Learned estimates of DFT results (not simulated directly).

Within ML-r²SCAN+rVV10, Ge<sub>17</sub>H<sub>16</sub>O<sub>3</sub>W (P-1, No. 2) is found to have a hole DOS mass m<sub>dh</sub> of 3.2 mₑ.
Within ML-r²SCAN+rVV10, Cs2Rb2HI2Br (P-1) is found to have a hole DOS mass m<sub>dh</sub> of 11 mₑ.
In2BiNpSe4 (P2/m) was studied in ML-r²SCAN+rVV10, where its hole DOS mass m<sub>dh</sub> equals 0.4 mₑ.
Within ML-r²SCAN+U, the zinc titanium oxide ZnTiO<sub>3</sub> (R3c, No. 161) is found to have a hole DOS mass m<sub>dh</sub> of 5 mₑ.
Within ML-r²SCAN+rVV10, CoH<sub>14</sub>C<sub>14</sub>O<sub>7</sub>F<sub>4</sub> (P-1, No. 2) is found to have a hole DOS mass m<sub>dh</sub> of 11 mₑ.
the cesium rubidium silver selenide CsRbAg<sub>2</sub>Se<sub>2</sub> (Cmcm, No. 63) was studied in ML-r²SCAN+rVV10, where its hole DOS mass m<sub>dh</sub> equals 1.2 mₑ.
Within ML-r²SCAN+rVV10, Cs2UBrCl7 (C2/m) is found to have a hole DOS mass m<sub>dh</sub> of 7 mₑ.
Within ML-r2SCAN meta-GGA, the cesium plutonium fluoride Cs<sub>3</sub>PuF<sub>7</sub> (Cm, No. 8) is found to have a hole DOS mass m<sub>dh</sub> of 22 mₑ.